Surrogate-model predictions

{"compound": "GeO2 (germanium oxide)", "space_group": "P4_2/mnm", "system": "vacancy-mediated iron diffusion on the germanium sublattice, rutile, -4 charge state", "method": "surrogate r²SCAN", "migration barrier [eV]": 2.63}
{"compound": "GaN (gallium mononitride)", "system": "complex of lithium substituting for gallium and interstitial nitrogen (Li_Ga–N_i)", "method": "ML-predicted HSE06", "pair binding energy (positive if bound) for neutral pair from neutral constituents [eV]": 4.07}
{"compound": "MgO", "space_group": "Fm-3m", "system": "As on O's site next to B on Mg's site", "method": "surrogate HSE06", "pair binding energy (positive if bound) for (As_O-B_Mg)^{+} formed from As_O^{0} + B_Mg^{+} [eV]": 2.04}
{"compound": "c-boron monoarsenide", "system": "complex of phosphorus substituting for arsenic and interstitial hydrogen (P_As–H_i)", "method": "surrogate HSE06", "pair binding energy (positive if bound) for neutral pair from neutral constituents [eV]": 0.59}
{"compound": "4H-SiC", "space_group": "P63mc", "system": "interstitial F next to interstitial K", "method": "ML-predicted HSE06", "pair binding energy (positive if bound) for (F_i-K_i)^{2+} formed from F_i^{+} + K_i^{+} [eV]": 0.12}
{"compound": "ZnSe", "space_group": "F-43m", "system": "W migration by the interstitial mechanism, zinc-blende, charge 0", "method": "estimated HSE06", "migration barrier [eV]": 1.03}
{"compound": "rhombohedral lanthanum aluminum oxide", "system": "complex of calcium substituting for lanthanum and tin substituting for aluminum (Ca_La–Sn_Al)", "method": "ML-estimated HSE06", "pair binding energy (positive if bound) for (Ca_La-Sn_Al)^{-} formed from Ca_La^{-} + Sn_Al^{0} [eV]": 0.09}
{"compound": "β-trisilicon tetranitride", "space_group": "P6_3/m", "system": "complex of beryllium substituting for silicon and zinc substituting for silicon (Be_Si–Zn_Si)", "method": "estimated HSE06", "pair binding energy (positive if bound) for (Be_Si-Zn_Si)^{+} formed from Be_Si^{0} + Zn_Si^{0} + h⁺ [eV]": 1.03}
{"compound": "HfZrO4", "space_group": "Pc", "system": "Al on Hf's site next to K on Hf's site, an ordered alloy", "method": "ML-HSE06", "remark": "shallow levels aren't counted", "transition level ε(-/2-) measured from the VBM [eV]": 1.34}
{"compound": "diamond cubic Si", "space_group": "Fd-3m", "system": "Zn on Si's site next to interstitial Fe", "method": "ML-predicted HSE06", "pair binding energy (positive if bound) for (Zn_Si-Fe_i)^{-} formed from Zn_Si^{2-} + Fe_i^{+} [eV]": 1.3}
{"compound": "monoclinic zirconium oxide", "space_group": "P2_1/c", "system": "complex of an oxygen antisite on the zirconium site and strontium substituting for zirconium (O_Zr–Sr_Zr)", "method": "estimated HSE06", "pair binding energy (positive if bound) for (O_Zr-Sr_Zr)^{-} formed from O_Zr^{+} + Sr_Zr^{2-} [eV]": 1.49}
{"compound": "baddeleyite-type hafnium dioxide", "system": "complex of iodine substituting for oxygen and scandium substituting for hafnium (I_O–Sc_Hf)", "method": "ML-estimated HSE06", "remark": "shallow levels aren't counted", "transition level ε(0/2-) measured from the VBM [eV]": 5.29}
{"compound": "alpha-Al2O3", "space_group": "R-3c", "system": "Ga on Al's site next to In on Al's site", "method": "estimated HSE06", "pair binding energy (positive if bound) for Fermi level at the conduction band minimum [eV]": -0.44}
{"compound": "tetragonal tin(II) oxide", "system": "complex of phosphorus substituting for tin and interstitial fluorine (P_Sn–F_i)", "method": "ML-predicted HSE06", "pair binding energy (positive if bound) for (P_Sn-F_i)^{0} formed from P_Sn^{+} + F_i^{-} [eV]": 0.58}
{"compound": "tetragonal SrTiO3", "space_group": "I4/mcm", "system": "Ga on O's site next to interstitial O", "method": "ML-HSE06", "remark": "shallow levels aren't counted", "transition level ε(2-/3-) measured from the VBM [eV]": 2.65}
{"compound": "cubic yttrium(III) oxide", "system": "complex of chlorine substituting for oxygen and interstitial manganese (Cl_O–Mn_i)", "method": "ML-predicted HSE06", "remark": "shallow levels aren't counted", "transition level ε(2+/+) measured from the VBM [eV]": 3.3}
{"compound": "BeO (beryllium monoxide)", "space_group": "P6_3mc", "system": "Lu_i diffusion, wurtzite, +1 charge state", "method": "ML-estimated r²SCAN", "migration barrier [eV]": 1.32}
{"compound": "h-BN", "space_group": "P63/mmc", "system": "Fe on B's site next to Si on B's site", "method": "ML-HSE06", "pair binding energy (positive if bound) for Fermi level at the conduction band minimum [eV]": 0.45}
{"compound": "CdTe (cadmium(II) telluride)", "system": "Ge_i diffusion, +4 charge state", "method": "ML-predicted r²SCAN", "migration barrier [eV]": 1.23}
{"compound": "Cu2O", "space_group": "Pn-3m", "system": "C on Cu's site next to Lu on Cu's site", "method": "ML-HSE06", "pair binding energy (positive if bound) for (C_Cu-Lu_Cu)^{0} formed from C_Cu^{0} + Lu_Cu^{0} [eV]": 1.28}
{"compound": "ZrSiO4 (zirconium(IV) silicate)", "space_group": "I4_1/amd", "system": "interstitial vanadium diffusion, zircon-type, +2 charge state", "method": "ML-predicted HSE06", "migration barrier [eV]": 0.8}
{"compound": "alpha-quartz SiO2", "space_group": "P3221", "system": "Nb on Si's site next to Zn on Si's site", "method": "ML-HSE06", "remark": "shallow levels aren't counted", "transition level ε(0/-) measured from the VBM [eV]": 1.96}
{"compound": "anatase titanium(IV) oxide", "space_group": "I4_1/amd", "system": "complex of chlorine substituting for oxygen and interstitial beryllium (Cl_O–Be_i)", "method": "ML-estimated HSE06", "pair binding energy (positive if bound) for (Cl_O-Be_i)^{6+} formed from Cl_O^{3+} + Be_i^{2+} + h⁺ [eV]": -0.6}
{"compound": "bixbyite indium sesquioxide", "space_group": "Ia-3", "system": "complex of calcium substituting for indium and fluorine substituting for oxygen (Ca_In–F_O)", "method": "surrogate HSE06", "pair binding energy (positive if bound) for (Ca_In-F_O)^{0} formed from Ca_In^{-} + F_O^{+} [eV]": 0.73}